Estimates from a network trained on simulations for real and hypothetical materials:

BaHgSe2 (No. 160) by ML-r2SCAN -> electron effective mass including polaronic renormalisation 0.17 mₑ
RbPbS3 (No. 2) by ML-r2SCAN+rVV10 and r2SCAN -> electron effective mass including polaronic renormalisation 0.8 mₑ
Ti2CoRhSb2 (No. 6) by ML-r2SCAN -> electron effective mass including polaronic renormalisation 1.6 mₑ
CaInNbO5 (Pm) by ML-r2SCAN -> electron effective mass including polaronic renormalisation 1.4 mₑ
CaGaAlS4 (No. 125) by ML-r2SCAN+rVV10 and r2SCAN -> electron effective mass including polaronic renormalisation 0.5 mₑ
Ba2Sr2Cr2S4O3 (Pmm2) by ML-r2SCAN -> electron effective mass including polaronic renormalisation 2.3 mₑ
CaSiV2O8 (No. 119) by ML-r2SCAN -> electron effective mass including polaronic renormalisation 3.4 mₑ
LiBe2BO4 (No. 121) by ML-r2SCAN -> electron effective mass including polaronic renormalisation 0.8 mₑ
In2Te2S (No. 44) by ML-r2SCAN+rVV10 and r2SCAN -> electron effective mass including polaronic renormalisation 0.18 mₑ
TaAg6Te2As3S11 (No. 2) by ML-r2SCAN+rVV10 and r2SCAN -> electron effective mass including polaronic renormalisation 1.1 mₑ
TiAgIn (No. 216) by ML-r2SCAN -> electron effective mass including polaronic renormalisation 0.6 mₑ
Na3Sr3AlSb4 (No. 55) by ML-r2SCAN+rVV10 and r2SCAN -> electron effective mass including polaronic renormalisation 0.4 mₑ
RaAlBS2O2 (C2) by ML-r2SCAN -> electron effective mass including polaronic renormalisation 1.0 mₑ
Na2SrI4 (No. 62) by ML-r2SCAN+rVV10 and r2SCAN -> electron effective mass including polaronic renormalisation 1.1 mₑ
SnSCN (No. 160) by ML-r2SCAN -> electron effective mass including polaronic renormalisation 1.5 mₑ
Cs2LiRhF6 (No. 164) by ML-r2SCAN -> electron effective mass including polaronic renormalisation 14 mₑ
Cs2PaF7 (No. 15) by ML-r2SCAN -> electron effective mass including polaronic renormalisation 14 mₑ
Al2GeTe7Se6 (No. 146) by ML-r2SCAN+rVV10 and r2SCAN -> electron effective mass including polaronic renormalisation 0.6 mₑ
B3C26N3 (R3m) by ML-r2SCAN -> electron effective mass including polaronic renormalisation 0.7 mₑ
RbDyS2 (No. 166) by ML-r2SCAN+rVV10 and r2SCAN -> electron effective mass including polaronic renormalisation 0.8 mₑ
CaBiTaO5 (No. 15) by ML-r2SCAN -> electron effective mass including polaronic renormalisation 1.6 mₑ
K3OF (Cccm) by ML-r2SCAN+rVV10 and r2SCAN -> electron effective mass including polaronic renormalisation 1.1 mₑ
SiAs2S5 (No. 14) by ML-r2SCAN+rVV10 and r2SCAN -> electron effective mass including polaronic renormalisation 1.2 mₑ
Ca2NiF6 (R3c) by ML-r2SCAN -> electron effective mass including polaronic renormalisation 14 mₑ